Estimated by a model fitted to DFT

B1 MgO, Mn–Cl defect pair (Mn_Mg–Cl_i)
functional: surrogate HSE06 hybrid DFT
binding energy (positive if they attract) (Mn_Mg(-1) + Cl_i(-1) → Mn_Mg–Cl_i(-2)): 0.45 eV

HfO2 (Pca21), Te migration by the vacancy mechanism, polar orthorhombic, on O's site, paired with a vacancy of O, charge -2
functional: surrogate HSE06 hybrid DFT
migration barrier: 3.55 eV